ML estimates (not calculations).

tetragonal Ba2YB18 [#123], interstitial B diffusion, path: the easiest / ML-r2SCAN on a learned potential's paths / migration barrier Em: 0.7 eV
tetragonal La2BiO2 [#139], O diffusion via vacancies, path: the easiest / ML-r2SCAN on a learned potential's paths / migration barrier Em: 0.9 eV
tetragonal La2YSnO [#123], O diffusion via vacancies, path: the easiest / ML-r2SCAN on a learned potential's paths / migration barrier Em: 2.1 eV
tetragonal Rb2CuSeBr5 [#115], Br diffusion via vacancies, ion charge: -1, path: the easiest / ML-r2SCAN+rVV10 on a learned potential's paths / migration barrier Em: 0.4 eV
triclinic DyY2ScSe6 [#2], interstitial Sc diffusion, ion charge: 3, path: the easiest / ML-r2SCAN on a learned potential's paths / migration barrier Em: 1.7 eV
cubic Cu2MoO3 [#225], O diffusion via vacancies, path: the easiest / ML-r2SCAN on a learned potential's paths / migration barrier Em: 1.0 eV
Ca9Ge5 [P63/m], Ca migration by the vacancy mechanism, path: the easiest / ML-r2SCAN on a learned potential's paths / migration barrier Em: 0.5 eV
monoclinic Tb5O4(SeO3)2Cl3 [#12], Cl diffusion via vacancies, ion charge: -1, path: the easiest / ML-HSE06 on a learned potential's paths / migration barrier Em: 0.7 eV